At the ML-HSE06+SOC level, AlAs/Ga₀.₆₂₅In₀.₃₇₅As, pseudomorphic on InP(001) (remark: this method failed a lab check) shows an electron barrier from the first layer into the second of -0.60 eV. At the ML-r2SCAN level, the (10-12) surface of La3TeS2 in P-3m1 shows a work function of 2.38 eV.